Machine-learning estimates, not calculations

Formula; Symmetry; System; Method; Remark; Result
zinc-blende aluminum arsenide; F-43m; Na-F pair (Na_Al–F_As); surrogate HSE06; shallow levels aren't counted; transition level above valence band (-1/-2) 1.65 eV
hexagonal boron nitride; -; As-Al pair (As_B–Al_B); ML-HSE06; shallow levels aren't counted; transition level below conduction band (+2/+1) 3.4 eV